crystal & space group & case & method & remark & result \\
\hline
non-crystalline hafnium strontium lutetium oxide (Hf0.62Sr0.3Lu0.08O1.66) & - & - & ML-r²SCAN & a learned potential made the glass & static dielectric constant 16.0 \\
Li4Hf3Zr7Ni8Cu3Sn6Sb4 & Cm & - & ML-r²SCAN & - & shear modulus 75 GPa \\
Nd3TiO6 & P21/m & - & ML-r²SCAN & 4f levels left out & predicted band gap 0.67 eV \\
Sr2YSnN3 & Pnma & neutral nitrogen vacancy defect, N-rich conditions & ML-r²SCAN & - & formation energy 1.75 eV \\
orthorhombic PbCl2(001)/cubic PbTe(100) heterointerface & - & - & ML-r2SCAN+rVV10 with HSE06 band edges & - & valence offset (film less substrate) -2.64 eV \\
IrZr on amorphous Al2O3 & - & - & ML-r²SCAN & a learned potential made the glass & unrelaxed work of separation 2.96 J/m² \\
GeFe4Zn & P-1 & (11-1) surface & ML-r²SCAN & - & surface energy 1.73 J/m2 \\
P-3m1 TiSe2(0001) on I-42d CuGaTe2(103) & - & - & ML-r2SCAN+rVV10 & this method failed a lab check & work of separation 0.25 J/m² \\
CaAs2O6 & R3 & - & ML-HSE06 & - & predicted band gap 4.59 eV \\
baryte-type BaSO4(001)/W(110) interface & - & - & ML-r2SCAN+rVV10 with HSE06 band edges & - & electron barrier 3.62 eV \\
Ti4CoNi3 & Pmma & - & ML-r²SCAN & - & formation energy -0.34 eV/atom \\
CuGa2Se3 & Immm & (112) surface & ML-r2SCAN+rVV10 & - & work function 4.82 eV \\
film of ZrNi2Ga on ZnSe(110) & - & - & ML-r²SCAN & - & interface energy 0.15 J/m² \\
KGaO2 & Pmc21 & - & ML-r²SCAN & without LO-TO splitting & highest zone-center phonon frequency 765 cm-1 \\
Ca5As4 & Cmce & - & ML-HSE06 & - & electronic permittivity 8.3 \\
ordered Hf0.75Ti0.25O2 & P1 & titanium vacancy defect & ML-HSE06 & further charges may be stable & transition level above valence band (+1/0) 1.11 eV \\
Ni2InSnO6 & R3 & - & ML-r²SCAN & - & predicted band gap 0.00 eV \\
KSbTeSe & P21/c & - & ML-HSEsol & without LO-TO splitting & highest zone-center phonon frequency 208 cm-1 \\
C4H7NO5 & P212121 & - & ML-HSE06 with spin-orbit coupling where it matters, over all directions & - & mean electron effective mass 5.6 m_e \\
C12H17NS2 & P21 & - & ML-r²SCAN & - & electronic permittivity by r2SCAN 2.88 \\
SrSbTe2H & P21/m & - & ML-r2SCAN+rVV10 & - & mean electron effective mass 0.229 m_e \\
InFe4O10 & Amm2 & - & ML-r2SCAN+U and HSE06 & - & static dielectric constant 20.1 \\
La2Ir4ZnSn3 & P-4m2 & - & ML-r²SCAN & - & shear modulus 29.3 GPa \\
PrNdW2N6 & R3 & silicon on the neodymium site & ML-r2SCAN with HSE06 band edges & further charges may be stable; 4f levels left out & transition level above valence band (+1/0) 1.87 eV \\